Calculated results with some random noise added

theta-Al2O3, missing Al atom beside a Mg_Al substitution | approximate HSE06 (remark: Mg_Al–v_Al(-3) may not be converged; Mg_Al–v_Al(-4) may not be converged; Mg_Al–v_Al can rearrange into a lower defect) | charge transition level (-3/-4) below the conduction band minimum: 3.63 eV
β-Si3N4 (P63/m), nearest-neighbor pair of a H atom at an interstitial site and Ti replacing a Si atom | approximate HSE06 | transition level below conduction band (-1/-2): 1.22 eV
quartz (SiO2) (P3221), O at an interstitial site paired with a single P atom replacing Si at nearest-neighbour distance | approximate HSE06 (remark: the host may rearrange around P_Si–O_i(-3); P_Si–O_i(-3) may not be converged; at or just beyond a band edge in HSE06) | depth of the -1/-3 level below the CBM: 0.04 eV
4H-SiC, Mg substituting for Si immediately neighbouring the Mg-on-Si substitution | approximate HSE06 (remark: Mg_Si–Mg_Si can rearrange into a lower defect) | distance of the -1/-2 level below the conduction band: 2.14 eV
bulk hexagonal BN, substitutional Si on the B sublattice beside an O atom occupying a N site | approximate HSE06 (remark: O_N–Si_B(-2) may not be converged) | depth of the 0/-2 level below the CBM: 0.51 eV
SiGe, ordered as zinc blende (the real alloy is random), carbon in place of one silicon atom paired with a vacancy on the silicon site | approximate HSE06 (remark: C_Si–v_Si(+2) can rearrange into a lower defect; C_Si–v_Si can rearrange into a lower defect; at or just beyond a band edge in HSE06) | +2/+1 transition level relative to the CBM (downward): 1.47 eV
monoclinic Ga2O3, Be on Ga's site next to Ca on Ga's site | approximate HSE06 | transition level below conduction band (-1/-2): 2.39 eV
α-GaN, Li_Ga substitution beside substitutional C on the N sublattice | approximate HSE06 (remark: C_N–Li_Ga can rearrange into a lower defect) | +1/-2 transition level relative to the CBM (downward): 1.45 eV
HfZrO4 (Pc), oxygen vacancy beside yttrium on the zirconium site, an ordered alloy | approximate HSE06 | distance of the +1/0 level below the conduction band: 1.54 eV
wurtzite BeO, nearest-neighbor pair of Li in place of one Be atom and F substituting for O | approximate HSE06 | +1/0 thermodynamic level below the CBM: 9.41 eV
ZrSiO4 (I41/amd), substitutional Al on the Si site with one La atom in place of a host Zr atom as its nearest neighbour | approximate HSE06 (remark: the host may rearrange around Al_Si–La_Zr(+1)) | ε(+1/-1) measured down from the conduction band edge: 5.51 eV
hafnon (HfSiO4), Ti on Hf's site | approximate HSE06 | depth of the +1/0 level below the CBM: 7.15 eV